At the ML-r2SCAN, quasi-harmonic to first order level, Fe2Pd3 in P4/mmm shows an αV/3 at 300 K (r2SCAN) of 13.7 ×10⁻⁶ K⁻¹. According to ML-r2SCAN+rVV10, the (111) surface of Th2OsTe2 in P1 has an E_vac − EF of 3.76 eV.